Approximate values from a learned model for real and hypothetical materials (not first-principles results):

Formula; Theory; Remark; ΔE_form [eV atom⁻¹]
a-Y₁₅.₁Si₁₄Al₅.₉Ti₁.₈O₆₃.₂; ML-r²SCAN; a learned potential made the glass; -3.3